Every entry in this file is a machine-learned estimate of what the listed functional would return, not a calculated or measured result. Some random noise has been added.

The surrogate r2SCAN result for the work of separation after relaxation of the CoAl(110)-on-ZrO2(-111) (baddeleyite structure) interface carrying H at 9.8 atoms per nm² (remark: not checked against measurements) is 0.25 J/m2.
At the surrogate HSE06 level, the neutral binding energy (referenced to the two isolated neutral defects, positive if pairing is favoured) for a defect pair in zinc-blende InP with Ni at a site normally held by In next to Ta at an interstitial site is 2.1 eV.
For the Ru(0001)/tungsten carbide-type TaN(10-10) boundary decorated with an amount of Al equivalent to 1/2 ML (remark: not checked against measurements), we find the surrogate r2SCAN relaxed adhesion energy (work per area to split the interface, minimized over which surface keeps the impurity) to be about 2.0 J/m2.
For the relaxed adhesion energy (work per area to split the interface, minimized over which surface keeps the impurity) for the Au(001)/TaN-ended Ta2N(10-11) (ε-Fe2N structure) junction incorporating 9.9 atoms/nm² of B (remark: this method has passed no lab check, and failed one on pairs that react), the surrogate r2SCAN+rVV10 value is 2.7 J/m2.
Checked the surrogate r2SCAN separation energy per unit area (after relaxation, impurity kept on the side that minimizes the energy) for the Bi(0001)/Sc-ended ScB2(0001) (aluminium diboride structure) interface with 9.9 S atoms per square nanometre (remark: not checked against measurements) and got 0.3 J/m2.
In the case of the interface between Pt3Sn(111) and O-ended delafossite-type PdCoO2(0001) containing an amount of F equivalent to 0.58 ML (remark: not checked against measurements), the interfacial work of separation from surrogate r2SCAN is 0.3 J/m².
Checked the surrogate HSE06 sequential binding energy (energy with which the preformed neutral cluster holds one further neutral interstitial) for the defect in Si (Fd-3m) made by adding an interstitial F atom to the vacancy-centred Bi3V cluster and got about 2.23 eV.
With exchange and correlation described by surrogate HSE06, the pair binding energy (energy of the isolated neutral defects minus that of the neutral pair) for the Ti-on-Ca substitution and a single Sr atom replacing Ca on neighbouring sites in fluorite CaF2 is 1.26 eV.
With surrogate HSE06, the neutral-pair binding energy (positive when the pair is more stable than its separate neutral parts) for interstitial H paired with the C_Si substitutional defect at nearest-neighbour distance in Si2N2O is 2.7 eV.
The predicted segregation energy (negative when the best interface site is more stable than a site inside the semiconductor) for the Fe interstitial placed at the Mg-on-Si(110) interface (remark: an idealized interface), using surrogate r2SCAN, is about -1.4 eV.
For the pair dissociation energy (energy needed to split the neutral pair into isolated neutral defects) for a complex of one Nb atom in place of a host Ge atom and an interstitial Sc atom at nearest-neighbour separation in SiGe, ordered as zinc blende (the real alloy is random), the surrogate HSE06 value is 1.8 eV.
